At the ML-r2SCAN level, the CuZnAs (10-14) surface [P63mc] shows a work function Φ of 4.61 eV. According to ML-r2SCAN, the (10-10) surface of Pd8Sn [P-31m] has a work function Φ of 4.82 eV. At the ML-r2SCAN level, the Hf7Ta7Ni6Pt6 (10-11) surface [P63mc] shows a work function Φ of 4.03 eV. At the ML-r2SCAN level, the (010) surface of Sr2CaPt4As4 [Immm] shows a work function Φ of 3.79 eV. At the ML-r2SCAN level, the SrCaAlGeSi2 (1 1 1) surface [Fmmm] shows a work function Φ of 3.52 eV. According to ML-r2SCAN, the Ca2Ta3C5 (0 0 1) surface [P2/m] has a work function Φ of 2.67 eV. At the ML-r2SCAN level, the Y8Al3ZnTe4 (3 3 1) surface [Fd-3m] shows a work function Φ of 3.39 eV. At the ML-r2SCAN level, the (112) surface of ThY2SbC [Cmcm] shows a work function Φ of 3.00 eV. According to ML-r2SCAN+rVV10, the iridium monosulfide (1 0 1) surface [P42/mmc] has a work function Φ of 5.17 eV. At the ML-r2SCAN level, the (001) surface of Li3Mg3Zn2 [C2/m] shows a work function Φ of 3.27 eV. According to ML-r2SCAN, the Cu6IrSi (2 2 1) surface [Pm-3] has a work function Φ of 4.68 eV. At the ML-r2SCAN level, the Ti2CoZr3 (10-10) surface [P63/mmc] shows a work function Φ of 3.58 eV.